Zr4Pd2In5 (space group P4/nmm), (001) surface
functional: ML-RPBE
ΔE_H (RPBE): 0.08 eV

Al0.125Ga0.875P/Al0.5Ga0.5As heterostructure, strained to AlAs0.375P0.625 (001)
functional: ML-HSE06 + SOC
remark: this method failed a lab check
valence band discontinuity ΔEv (positive if higher in the first layer): -0.30 eV